| compound | space group | case | method | remark | result |
|---|---|---|---|---|---|
| UCaO4 | Cmcm | neutral oxygen monovacancy (V(O)), O-rich regime | ML-r2SCAN meta-GGA | - | E_form 4.15 eV |
| NbGa3B2 | P-3m1 | (0001) surface | ML-r2SCAN meta-GGA | - | work function 4.35 eV |
| NbIrCuGa | F-43m | (100) surface, from the bulk band edges | ML-r2SCAN meta-GGA | - | valence band maximum below the vacuum level 4.42 eV |
| ThNbSi3 | P63/mmc | - | ML-r2SCAN meta-GGA | - | heat of formation -0.68 eV per atom |
| BaAlGe | P-6m2 | - | ML-r2SCAN meta-GGA | - | orientation-averaged linear expansion coefficient α(300 K) 15.6 10⁻⁶/K |
| CaMgO2 | P4/mmm | - | ML-r2SCAN meta-GGA | - | static dielectric constant ε0 27.1 |
| C12H18Mn3N4S18 | P-1 | - | ML-r2SCAN+U+rVV10 | - | effective hole mass 7.3 mₑ |
| hexagonal Tc(10-10) on top of tetragonal AlInAs2(100) [zincblende (110)] | - | - | ML-r2SCAN+rVV10 with HSE06 band edges | this method failed a lab check | electron injection barrier 0.46 eV |
| As29Ge13Se46S12 glass | - | - | ML-r2SCAN+rVV10 | a learned potential made the glass | formation energy per atom -0.10 eV per atom |
| 51.7Al2O3–17.8Y2O3–30.5HfO2 glass (mol%) | - | - | ML-r2SCAN+rVV10 | a learned potential made the glass | formation energy per atom -3.47 eV per atom |
| AmSiF7 | P21 | - | ML-r2SCAN meta-GGA | - | predicted band-gap energy 0.86 eV |
| LaFeSb2Ru | I-4m2 | - | ML-r2SCAN+rVV10 | - | heat of formation -0.48 eV per atom |